Estimates for ideal, clean interfaces

Compound	Theory	Remark	Result
CuPd(110) deposited on rutile-type TiO2(100)	ML-r²SCAN+rVV10	this method failed a lab check: a work of adhesion's change between two substrates	separation work 0.77 J/m²
I4/mcm TlInTe2(110) on I4/mmm BaO2(110)	ML-r²SCAN+rVV10	-	ideal work of separation (W_sep) 0.4 J/m²
Al(111) (Fm-3m) grown on CrO2(101) (P42/mnm)	ML-r²SCAN+rVV10	-	ideal work of separation (W_sep) 2.72 J/m²
LiTl(111) (Pm-3m) grown on NbGa3(101) (I4/mmm)	ML-r²SCAN+rVV10	-	ideal work of separation (W_sep) 1.83 J/m²